Within ML-r²SCAN+rVV10, La3InSe6 (space group Cmc21) is found to have a CBM effective mass of 0.96 m_e.
MgTi5O11 (space group Pnma) was studied in ML-DFT (r2SCAN), where its CBM effective mass equals 4.1 m_e.
C8H7ClN2 (space group C2/c) was studied in ML-r²SCAN+rVV10, where its CBM effective mass equals 4.8 m_e.
V2OBr3 (space group P21/m) was studied in ML-r²SCAN+U+rVV10, where its CBM effective mass equals 7.3 m_e.
SrY2Pd2Ru3O15 (space group P2/m) was studied in ML-DFT (r2SCAN), where its CBM effective mass equals 2.14 m_e.
K2Sr2Si2WO10 (space group P21212) was studied in ML-DFT (r2SCAN), where its CBM effective mass equals 7.0 m_e.
Within ML-r²SCAN+U, AlCrF6 (space group R-3) is found to have a CBM effective mass of 6.1 m_e.
Within ML-r²SCAN+rVV10, C6H5AgN2O2Se (space group P21/c) is found to have a CBM effective mass of 4.3 m_e.
PaOF3 (space group C2/m) was studied in ML-r²SCAN+rVV10, where its CBM effective mass equals 24.8 m_e.
Na5Y6Sc4P5Se4S6 (space group P-3m1) was studied in ML-DFT (r2SCAN), where its CBM effective mass equals 0.49 m_e.
Sr3CaV4O12 (space group R3m) was studied in ML-r²SCAN+U, where its CBM effective mass equals 1.37 m_e.
K2RbSrTl2Cl11 (space group R-3) was studied in ML-r²SCAN+rVV10, where its CBM effective mass equals 1.10 m_e.
NaAc2LaMgTeO9 (space group P21/m) was studied in ML-DFT (r2SCAN), where its CBM effective mass equals 0.61 m_e.
Within ML-DFT (r2SCAN), Si3C2S2 (space group P-4m2) is found to have a CBM effective mass of 0.37 m_e.
K2MgBr3F (space group Immm) was studied in ML-r²SCAN+rVV10, where its CBM effective mass equals 0.38 m_e.
Within ML-DFT (r2SCAN), Ca4Th3PuN8 (space group R-3m) is found to have a CBM effective mass of 5.9 m_e.